Output of a DFT surrogate for materials that may not exist (not simulated directly).

At the ML-r²SCAN level, Tl₂SnO₃ [Cmcm, orthorhombic] shows a predicted band gap of 1.62 eV.

At the ML-revTPSS level, Hf6VN5 [Immm] shows a predicted band gap of 0.00 eV.

At the ML-r²SCAN level, Zr3Cu2Si3AgOs6 [P21/m] shows a predicted band gap of 0.00 eV.

At the ML-r2SCAN+rVV10 level, ZnInGeSb₃ [Cm, monoclinic] shows a predicted band gap of 0.00 eV.

At the ML-r2SCAN+rVV10 level, LuWO4 [P2/c] shows a predicted band gap of 0.51 eV.

At the ML-r2SCAN+rVV10 level, La₂ZnNiS₅ [Pbcm, orthorhombic] shows a predicted band gap of 0.62 eV.

According to ML-r²SCAN, Ca₆RhCu₂ [P2₁/c, monoclinic] has a predicted band gap of 0.00 eV.

According to ML-r²SCAN, MgZrPd₄ [F-43m, cubic] has a predicted band gap of 0.00 eV.